Machine-learning estimates, not calculations

crystal; symmetry; system; method; result
wurtzite GaN; P6₃mc, #186; pair made of the Cu interstitial and a Mg-on-Ga substitution; estimated HSE06; binding energy (positive if they attract) (Mg_Ga(-1) + Cu_i(+1) → Mg_Ga–Cu_i(0)) 0.88 eV
wurtzite AlN; P6₃mc, #186; Te–vacancy pair moving on the N sublattice, q = +4; surrogate r2SCAN; migration barrier 3.78 eV